Machine-learning estimates, not calculations

## ZnTe [F-43m], C on Zn's site next to a vacancy of Zn
ML-predicted HSE06 results
complex binding energy ((C_Zn-V_Zn) (q = -2) from C_Zn (q = 0) + V_Zn (q = -2), > 0 is attractive): 0.26 eV

## A-type La2O3, Ca_La-C_La
ML-estimated HSE06 results
remark: shallow levels aren't counted
(+1/+2) defect level above the top of the valence band: 0.75 eV